# Output of a DFT surrogate for materials that may not exist (not calculations)

Q: What does ML-r²SCAN+rVV10 give for PSbS4 (space group P4/nmm) (at 300 K)?
A: The percentage of κ_lat carried by phonon coherences is 21.3.